1. Sr2GdAsO6 (P-1): ML-HSE06 electronic permittivity 3.70